{"formula": "Ag2Ru2SO", "sg": "P63mc, hexagonal", "xc": "ML-r²SCAN", "incompressibility [GPa]": 143}
{"formula": "(100)-oriented RaO2 surface", "sg": "Pnma, orthorhombic", "case": "from the bulk band edges", "xc": "ML-HSE06", "VBM depth below vacuum [eV]": 4.64}